NiPt5S8 [F-43m]
functional: ML-DFT (r2SCAN)
interband ε2 (5 eV): 5.02